Machine-learning estimates, not calculations

| Formula | Case | Functional | Binding energy (positive if they attract) (between neutral defects) [eV] |
|---|---|---|---|
| 3C-SiC | Cl_C–As_Si | ML-estimated HSE06 hybrid DFT | 0.91 |